Machine-learning estimates, not calculations

We ran ML-r2SCAN+rVV10 on VN (100) (Fm-3m)/LiCoO2 (0001) (R-3m) (remark: this method failed a lab check: work of separation) and found that its ideal work of separation (W_sep) is 0.87 J m-2.

When I-42d CaGeN2(110) on I41/a CaWO4(001) is calculated with ML-r2SCAN+rVV10, the ideal work of separation (W_sep) is 1.07 J m-2.

We ran ML-r2SCAN+rVV10 on P-3m1 HfTe2(0001) on I41/amd CaCrO4(110) (remark: this method failed a lab check: work of separation) and found that its ideal work of separation (W_sep) is 0.23 J m-2.

When Cd (10-10) (P63/mmc)/TiGe2 (111) (Fddd) is calculated with ML-r2SCAN+rVV10, the ideal work of separation (W_sep) is 1.13 J m-2.

We ran ML-r2SCAN+rVV10 on ZnSe2 (100) (Pa-3)/AgScO2 (01-12) (R-3m) and found that its ideal work of separation (W_sep) is 0.61 J m-2.

We ran ML-r2SCAN+rVV10 on Zr5Si3 (10-11) (P63/mcm)/GaS (0001) (P63/mmc) (remark: this method failed a lab check: work of separation) and found that its ideal work of separation (W_sep) is 1.33 J m-2.

We ran ML-r2SCAN+rVV10 on Na (110) (Im-3m)/Ba4Ta2O9 (10-10) (P63/m) (remark: this method failed a lab check: work of separation) and found that its ideal work of separation (W_sep) is 0.41 J m-2.

When TiPtGe (100) (F-43m)/Cu3TaTe4 (100) (P-43m) is calculated with ML-r2SCAN+rVV10, the ideal work of separation (W_sep) is 1.67 J m-2.

We ran ML-r2SCAN+rVV10 on Pm-3n Nb3Au(110) on Ia-3 In2O3(110) (remark: this method failed a lab check: work of separation) and found that its ideal work of separation (W_sep) is 3.78 J m-2.

When Ti2N (111) (P42/mnm)/Ni3Ge (100) (Pm-3m) is calculated with ML-r2SCAN+rVV10, the ideal work of separation (W_sep) is 4.99 J m-2.

When WSi2 (001) (I4/mmm)/SrMg2N2 (0001) (P-3m1) is calculated with ML-r2SCAN+rVV10 (remark: this method failed a lab check: work of separation), the ideal work of separation (W_sep) is 2.13 J m-2.

When RbLuS2 (0001) (R-3m)/BeS (111)B (F-43m) is calculated with ML-r2SCAN+rVV10, the ideal work of separation (W_sep) is 0.28 J m-2.

We ran ML-r2SCAN+rVV10 on BaTiO3 (100) (P4mm)/RbN3 (001) (I4/mcm) and found that its ideal work of separation (W_sep) is 0.67 J m-2.

We ran ML-r2SCAN+rVV10 on P6/mmm LaCu2(0001) on I41/amd ThCl4(100) (remark: this method failed a lab check: work of separation) and found that its ideal work of separation (W_sep) is 0.67 J m-2.

We ran ML-r2SCAN+rVV10 on Ba3SnO (100) (Pm-3m)/NdPt2 (100) (Fd-3m) and found that its ideal work of separation (W_sep) is 2.38 J m-2.

When R-3m B6As(01-12) on Pm-3m PbTiO3(110) is calculated with ML-r2SCAN+rVV10, the ideal work of separation (W_sep) is 2.23 J m-2.

When Ti5Te4 (110) (I4/m)/SbI3 (10-11) (R-3) is calculated with ML-r2SCAN+rVV10 (remark: this method failed a lab check: work of separation), the ideal work of separation (W_sep) is 0.46 J m-2.

When Pm-3m TmIn3(110) on Fd-3m NdPt2(110) is calculated with ML-r2SCAN+rVV10, the ideal work of separation (W_sep) is 2.9 J m-2.

When Cu3Al (100) (Pmmn)/BaAu2O4 (110) (I41/a) is calculated with ML-r2SCAN+rVV10 (remark: this method failed a lab check: work of separation), the ideal work of separation (W_sep) is 3.1 J m-2.

When ScS (100) (Fm-3m)/TaN (10-10) (P-62m) is calculated with ML-r2SCAN+rVV10, the ideal work of separation (W_sep) is 2.55 J m-2.

We ran ML-r2SCAN+rVV10 on W (110) (Im-3m)/Cu2SnTe3 (010) (Imm2) and found that its ideal work of separation (W_sep) is 2.16 J m-2.

We ran ML-r2SCAN+rVV10 on ErMg (111) (Pm-3m)/TaBO4 (110) (I41/amd) (remark: this method failed a lab check: work of separation) and found that its ideal work of separation (W_sep) is 2.57 J m-2.

We ran ML-r2SCAN+rVV10 on In (101) bonded to Y2Si2O7 (110) (remark: this method failed a lab check: a work of adhesion's change between two substrates) and found that its separation work is 0.53 J m-2.

When MoTe2 (001) (P21/m)/Hf (10-10) (P63/mmc) is calculated with ML-r2SCAN+rVV10, the ideal work of separation (W_sep) is 1.71 J m-2.

When In (001) (I4/mmm)/NaAlF4 (010) (Cmcm) is calculated with ML-r2SCAN+rVV10 (remark: this method failed a lab check: work of separation), the ideal work of separation (W_sep) is 0.19 J m-2.

When KCl (110) (Fm-3m)/Ta2O5 (100) (C2/c) is calculated with ML-r2SCAN+rVV10, the ideal work of separation (W_sep) is 0.45 J m-2.

We ran ML-r2SCAN+rVV10 on CsPbBr3 (110) (Pm-3m)/AcOCl (001) (P4/nmm) and found that its ideal work of separation (W_sep) is 0.32 J m-2.

We ran ML-r2SCAN+rVV10 on PtCoO2 (01-12) (R-3m)/Al (110) (Fm-3m) and found that its ideal work of separation (W_sep) is 2.79 J m-2.

When TaIr3 (100) (Pm-3m)/LaCuOSe (102) (P4/nmm) is calculated with ML-r2SCAN+rVV10 (remark: this method failed a lab check: work of separation), the ideal work of separation (W_sep) is 2.52 J m-2.

When P6222 NbGe2(10-10) on P21/c As2S3(010) is calculated with ML-r2SCAN+rVV10 (remark: this method failed a lab check: work of separation), the ideal work of separation (W_sep) is 1.33 J m-2.

When Ho (10-10) (P63/mmc)/MgS (100) (Fm-3m) is calculated with ML-r2SCAN+rVV10 (remark: this method failed a lab check: work of separation), the ideal work of separation (W_sep) is 1.14 J m-2.

When Pt (111) (Fm-3m)/ZnO (0001)B (P63mc) is calculated with ML-r2SCAN+rVV10 (remark: this method failed a lab check: work of separation), the ideal work of separation (W_sep) is 1.84 J m-2.